La₂Zr₂SiO₉ in C2/m, vacant Zr site (Vac_{Zr}), at the chemical potential limit most favorable to the defect / ML-r²SCAN with HSE06 band edges (remark: further charges may be stable) / formation energy with Fermi level in mid gap 2.73 eV
N₂Se₃ in R3̄m, interstitial H atom (Hᵢ) / an ML model of the study of a defect (r²SCAN+rVV10, against HSE06's band edges) (remark: further charges may be stable) / defect's formation energy in mid-gap, under the growth that favours it 0.63 eV
Ga₃AlP₄ in P4̄3m, Ge-on-Al substitution (Ge_{Al}) / an ML model of the study of a defect (r²SCAN, against HSE06's band edges) (remark: further charges may be stable) / defect's formation energy in mid-gap, under the growth that favours it 0.18 eV
CdV₂O₆ in C2/m, F-on-O substitution (F_{O}), at the chemical potential limit most favorable to the defect / ML-r²SCAN with HSE06 band edges (remark: further charges may be stable) / formation energy with Fermi level in mid gap -0.35 eV
TiO₂ in P2₁/c, interstitial Bi atom (Biᵢ), at the chemical potential limit most favorable to the defect / ML-r²SCAN with HSE06 band edges (remark: further charges may be stable) / formation energy with Fermi level in mid gap 4.75 eV
BaPdTe in I4₁md, O-on-Te substitution (O_{Te}), at the chemical potential limit most favorable to the defect / ML-r²SCAN+rVV10 with HSE06 band edges (remark: further charges may be stable) / formation energy with Fermi level in mid gap 2.57 eV
ZnAl₂SnN₄ in Pc, vacant Sn site (Vac_{Sn}), at the chemical potential limit most favorable to the defect / ML-r²SCAN with HSE06 band edges (remark: further charges may be stable) / formation energy with Fermi level in mid gap 6.79 eV
Bi₄Si₃O₁₂ in I4̄3d, interstitial Zn atom (Znᵢ) / an ML model of the study of a defect (r²SCAN, against HSE06's band edges) (remark: further charges may be stable) / defect's formation energy in mid-gap, under the growth that favours it 2.27 eV
MgS in Fm3̄m, N-on-S substitution (N_{S}) / an ML model of the study of a defect (r²SCAN, against HSE06's band edges) (remark: further charges may be stable) / defect's formation energy in mid-gap, under the growth that favours it 1.19 eV
TlNdS2 in R-3m, interstitial Au, in the growth that favours it most / ML-r²SCAN+rVV10 with HSE06 band edges (remark: further charges may be stable) / formation energy with Fermi level in mid gap 1.46 eV
Y₂O₃ in P3̄m1, F-on-O substitution (F_{O}), at the chemical potential limit most favorable to the defect / ML-r²SCAN with HSE06 band edges (remark: further charges may be stable) / formation energy with Fermi level in mid gap -1.46 eV
La2Zr2O7 in Fd-3m, F on O's site, in the growth that favours it most / ML-r²SCAN with HSE06 band edges (remark: further charges may be stable) / formation energy with Fermi level in mid gap -1.31 eV